ML-r²SCAN+rVV10 gives rhombohedral magnesium titanate (10-14)/barium metatantalate (010) [C2221] an interfacial dipole of 0.60 eV. ML-r²SCAN+rVV10 gives hexagonal ThNi2(0001)/trigonal lanthanum oxide (01-11) an interfacial dipole of 2.08 eV. ML-r²SCAN+rVV10 gives cubic lithium antimonide (100)/cubic carbon(100), coincidence cell 3 an interfacial dipole of -3.31 eV. ML-r²SCAN+rVV10 gives F-43m BAs(110) on Cmcm Ca3VN3(100) an interfacial dipole of 2.40 eV. ML-r²SCAN+rVV10 predicts that P21/c LaVO4(001) on Pmc21 ScAlN2(100) [wurtzite (11-20)] has an interfacial dipole of 0.57 eV. ML-r²SCAN+rVV10 predicts that monoclinic zirconium trisulfide (001)/tetragonal zinc fluoride (100) has an interfacial dipole of -0.21 eV. ML-r²SCAN+rVV10 gives cubic potassium iodide (100)/cubic germanium(100), coincidence cell 2 an interfacial dipole of -1.23 eV. ML-r²SCAN+rVV10 gives hexagonal molybdenum ditelluride (0001)/cubic gallium arsenide (110) an interfacial dipole of -0.05 eV. ML-r²SCAN+rVV10 gives tetragonal Bi2OS2(001)/tetragonal hafnium oxide (001) an interfacial dipole of -0.55 eV. ML-r²SCAN+rVV10 gives orthorhombic AgCu2PS4(110)/monoclinic neodymium metaborate (10-1) an interfacial dipole of 0.23 eV. ML-r²SCAN+rVV10 predicts that R-3m AgInO2(01-12) on I-42d CuAlS2(101) has an interfacial dipole of -1.02 eV. ML-r²SCAN+rVV10 gives rhombohedral Mo3Te4(10-11)/tetragonal barium titanate (100) an interfacial dipole of 0.38 eV. ML-r²SCAN+rVV10 predicts that Fm-3m Rh(100) on Pnnm FeSe2(001) has an interfacial dipole of 0.38 eV. ML-r²SCAN+rVV10 gives cubic lead sulfide (100)/hexagonal aluminum nitride (10-10) an interfacial dipole of -0.40 eV. ML-r²SCAN+rVV10 predicts that tetragonal barium titanate (100)/tetragonal barium orthostannate (001) has an interfacial dipole of 2.91 eV. ML-r²SCAN+rVV10 predicts that tetragonal copper gallium diselenide (101)/rhombohedral RbYS2(0001) has an interfacial dipole of 2.53 eV.